ML-DFT-r2SCAN gives Ag2ScAlO4 [I-4] a static k value of 10.5.